ML estimates (not simulated directly):

Within ML-DFT-r2SCAN, NaCoH4 in Cmcm is found to have a ΔHf of -0.11 eV atom⁻¹.
A dilute Zr solute in Ta in P63/mmc was studied in ML-DFT-r2SCAN, where its enthalpy of solution from the pure element equals 0.47 eV.
amorphous Si36Se55S9 was studied in ML-r²SCAN with HSE06's shift (remark: a learned potential made the glass; this method failed a lab check), where its predicted Tauc gap energy ET equals 2.63 eV.
Pr on Cd's site in Cd4Al6MoO16 in I-43m (in the growth that favours it most) was studied in ML-r²SCAN with HSE06 band edges (remark: further charges may be stable), where its formation energy for EF in the middle of the band gap equals -0.08 eV.
Within ML-r²SCAN+rVV10, an Ag2SnS2O(100) slab in Cmc21 is found to have an ionisation energy of 5.81 eV.
Within ML-r²SCAN and r²SCAN+rVV10, SrLaAgS2Se in Cmcm is found to have a static εr of 14.8.
Ca2RuO6 in P42/mnm was studied in ML-DFT-r2SCAN, where its predicted band gap Eg equals 0.42 eV.
tetragonal TaAs(001) on top of orthorhombic InS(100), coincidence cell 2 was studied in ML-r²SCAN+rVV10 with HSE06 band edges (remark: this method failed a lab check), where its n-type Schottky barrier height equals 0.35 eV.
Within ML-HSE06 + spin-orbit coupling, the In0.5Al0.5As–InAs0.25P0.75 heterointerface, pseudomorphic on InP(001) (remark: this method failed a lab check) is found to have a VBO (first layer − the second layer) of 0.01 eV.
Within ML-r²SCAN+rVV10, ordered AlP0.75As0.25 in P-43m (calculated at 300 K) is found to have a lattice thermal conductivity without isotope scattering of 58 W/(m·K).
Within ML-DFT-r2SCAN, Mg12Be18Si3Ge2O40 in P-42m is found to have a predicted band gap Eg of 5.26 eV.
K15CaAg3P10 in Pca21 was studied in ML-G0W0 with spin-orbit coupling, where its predicted band gap Eg equals 1.92 eV.
Within ML-r²SCAN+rVV10, C11H9Ge3O2 in Pnma is found to have an average electron effective mass of 3.1 m0.
PuCo6Sn6 in P6/mmm was studied in ML-DFT-r2SCAN, where its bulk modulus B equals 111 GPa.
Within ML-DFT-r2SCAN, a Ba7Cd3CuSiAgTe13(001) slab in Imm2 is found to have a specific surface energy of 0.37 J/m2.
Within ML-r²SCAN+rVV10, the IrO2(110)–HfSe2 monolayer interface is found to have an unrelaxed interfacial cleavage energy of 0.39 J/m2.